Estimated by a model fitted to DFT

formula, method, remark, result
rhombohedral Bi (01-12) on an orthorhombic CaPtO3 (001) substrate, ML-r²SCAN+rVV10, this method failed a lab check: work of separation, work of separation (WoS) 1.12 J m⁻²
TiO2 (112) [I4_1/amd] on a tetragonal Na2HgO2 (001) substrate, ML-r²SCAN+rVV10, -, work of separation (WoS) 0.35 J m⁻²
orthorhombic TaB (010) on a TiSi2 (021) [Cmcm] substrate, ML-r²SCAN+rVV10, -, work of separation (WoS) 4.38 J m⁻²
orthorhombic HfSi (110) on a rhombohedral RbSmO2 (10-14) substrate, ML-r²SCAN+rVV10, this method failed a lab check: work of separation, work of separation (WoS) 1.19 J m⁻²
Fd-3m NdPt2(110) on P43212 Cu2S(100), ML-r²SCAN+rVV10, this method failed a lab check: work of separation, work of separation (WoS) 1.96 J m⁻²
cubic ZrB12 (110) on a TiO2 (101) [I4_1/amd] substrate, ML-r²SCAN+rVV10, this method failed a lab check: work of separation, work of separation (WoS) 2 J m⁻²
orthorhombic ZnCl2 (010) on a cubic GaP (110) substrate, ML-r²SCAN+rVV10, -, work of separation (WoS) 0.59 J m⁻²
TaN (10-10) [P-6m2] on a tetragonal TaRu (101) substrate, ML-r²SCAN+rVV10, -, work of separation (WoS) 3.27 J m⁻²
trigonal CaI2 (0001) on a rhombohedral LaCuO2 (01-12) substrate, ML-r²SCAN+rVV10, -, work of separation (WoS) 0.25 J m⁻²
I4/mmm NbPd3(112) on I4/mmm In(110), ML-r²SCAN+rVV10, -, work of separation (WoS) 2.51 J m⁻²
Ca(001) on Nb2O5(110) (B-type pentoxide structure), ML-r²SCAN+rVV10, this method failed a lab check: a work of adhesion's change between two substrates, interfacial cleavage energy 2.31 J m⁻²
cubic LaZn (100) on an orthorhombic Ca2Sn (001) substrate, ML-r²SCAN+rVV10, this method failed a lab check: work of separation, work of separation (WoS) 1.43 J m⁻²